Machine-learning estimates, not calculations

{"compound": "TiN(001) on a Pt-ended PtCoO₂(0001) substrate", "method": "ML-r2SCAN+rVV10", "remark": "this method has passed no lab check, and failed one on pairs that react", "separation work [J m-2]": 3.9}
{"compound": "hexagonal MnTe(101̄0)/α-Mg₃Sb₂(0001) interface", "method": "ML-r2SCAN+rVV10", "ideal work of separation (W_sep) [J m-2]": 0.5}
{"compound": "hexagonal LaZn₅(0001)/L12 ScRh₃(110) interface", "method": "ML-r2SCAN+rVV10", "ideal work of separation (W_sep) [J m-2]": 3.8}
{"compound": "tetragonal WB(112)/cubic Sc₃InN(100) interface", "method": "ML-r2SCAN+rVV10", "ideal work of separation (W_sep) [J m-2]": 4.2}
{"compound": "hexagonal WB₂(0001)/bcc V(100) interface", "method": "ML-r2SCAN+rVV10", "ideal work of separation (W_sep) [J m-2]": 5.5}
{"compound": "P-3m1 CaZn2As2(0001) on P212121 ZnO2H2(001)", "method": "ML-r2SCAN+rVV10", "ideal work of separation (W_sep) [J m-2]": 0.9}
{"compound": "P-6m2 NbN(10-12) on I-42m Cu2ZnSiTe4(110)", "method": "ML-r2SCAN+rVV10", "remark": "this method failed a lab check: work of separation", "ideal work of separation (W_sep) [J m-2]": 2.7}
{"compound": "monoclinic Ga₂Se₃(010)/cubic RbCl(100) interface", "method": "ML-r2SCAN+rVV10", "ideal work of separation (W_sep) [J m-2]": 0.3}
{"compound": "cubic ZrRu(110)/tetragonal WSi₂(101) interface", "method": "ML-r2SCAN+rVV10", "ideal work of separation (W_sep) [J m-2]": 3.9}
{"compound": "rocksaline MgMoN₂(0001)/rhombohedral B(101̄1) interface", "method": "ML-r2SCAN+rVV10", "ideal work of separation (W_sep) [J m-2]": 2.2}
{"compound": "Fm-3m Ni(100) on Pnnm CrB4(001)", "method": "ML-r2SCAN+rVV10", "ideal work of separation (W_sep) [J m-2]": 4.8}
{"compound": "L12 CuAu₃(110)/cubic Fe(110) interface", "method": "ML-r2SCAN+rVV10", "ideal work of separation (W_sep) [J m-2]": 3.3}
{"compound": "cubic Ba₃SnO(110)/perovskite CaSnO₃(001) interface", "method": "ML-r2SCAN+rVV10", "remark": "this method failed a lab check: work of separation", "ideal work of separation (W_sep) [J m-2]": 1}
{"compound": "fcc Cu(111)/scheelite-type ZrGeO₄(103) interface", "method": "ML-r2SCAN+rVV10", "remark": "this method failed a lab check: work of separation", "ideal work of separation (W_sep) [J m-2]": 1.4}
{"compound": "rutile RuO₂(110)/sodalite-type Ca₄Al₆O₁₃(100) interface", "method": "ML-r2SCAN+rVV10", "remark": "this method failed a lab check: work of separation", "ideal work of separation (W_sep) [J m-2]": 1}
{"compound": "orthorhombic HfSi₂(010)/orthorhombic GeS(100) interface", "method": "ML-r2SCAN+rVV10", "remark": "this method failed a lab check: work of separation", "ideal work of separation (W_sep) [J m-2]": 1.9}
{"compound": "P-6m2 WC(10-10) on Pm-3n Nb3Te(110)", "method": "ML-r2SCAN+rVV10", "ideal work of separation (W_sep) [J m-2]": 5.1}
{"compound": "Mo(110) on a Sc-ended ScB₂(0001) substrate", "method": "ML-r2SCAN+rVV10", "remark": "this method has passed no lab check, and failed one on pairs that react", "separation work [J m-2]": 3.7}
{"compound": "monoclinic Pt₆Si₅(001)/TiSi2-type RuAl₂(001) interface", "method": "ML-r2SCAN+rVV10", "remark": "this method failed a lab check: work of separation", "ideal work of separation (W_sep) [J m-2]": 3.4}
{"compound": "orthorhombic W₂C(111)/L10 NbIr(100) interface", "method": "ML-r2SCAN+rVV10", "ideal work of separation (W_sep) [J m-2]": 5.2}
{"compound": "hexagonal Nb₂GaC(101̄0)/rhombohedral YOF(0001) interface", "method": "ML-r2SCAN+rVV10", "remark": "this method failed a lab check: work of separation", "ideal work of separation (W_sep) [J m-2]": 0.7}
{"compound": "Cd(0001) on a HfSiO₄(101) substrate", "method": "ML-r2SCAN+rVV10", "remark": "this method failed a lab check: a work of adhesion's change between two substrates", "separation work [J m-2]": 0.8}
{"compound": "Fm-3m Pb(100) on F-43m NbFeSb(110)", "method": "ML-r2SCAN+rVV10", "remark": "this method failed a lab check: work of separation", "ideal work of separation (W_sep) [J m-2]": 1.7}
{"compound": "tetragonal ZnGeP₂(101)/tetragonal ZnCN₂(110) interface", "method": "ML-r2SCAN+rVV10", "ideal work of separation (W_sep) [J m-2]": 0.7}
{"compound": "trigonal NiTe₂(0001)/hexagonal Sm(0001) interface", "method": "ML-r2SCAN+rVV10", "ideal work of separation (W_sep) [J m-2]": 2.1}
{"compound": "fcc Pt(100)/cubic Mo₃Ga(110) interface", "method": "ML-r2SCAN+rVV10", "ideal work of separation (W_sep) [J m-2]": 5.7}
{"compound": "I-42d AgAlS2(101) on Pm-3m BaSnO3(100)", "method": "ML-r2SCAN+rVV10", "ideal work of separation (W_sep) [J m-2]": 1.5}
{"compound": "Pt(001) on a W₂C(101) substrate", "method": "ML-r2SCAN+rVV10", "remark": "this method has passed no lab check, and failed one on pairs that react", "separation work [J m-2]": 4.9}
{"compound": "L10 MnPt(001)/tetragonal Ba₂SnO₄(001) interface", "method": "ML-r2SCAN+rVV10", "remark": "this method failed a lab check: work of separation", "ideal work of separation (W_sep) [J m-2]": 1.1}
{"compound": "orthorhombic Hf₃AlN(021)/hexagonal Co(0001) interface", "method": "ML-r2SCAN+rVV10", "ideal work of separation (W_sep) [J m-2]": 4.5}
{"compound": "CsCl-type LiTl(110)/hexagonal CdS(112̄0) interface", "method": "ML-r2SCAN+rVV10", "remark": "this method failed a lab check: work of separation", "ideal work of separation (W_sep) [J m-2]": 0.9}
{"compound": "Sr(111) on a Ta₂B(101) substrate", "method": "ML-r2SCAN+rVV10", "remark": "this method has passed no lab check, and failed one on pairs that react", "separation work [J m-2]": 2.1}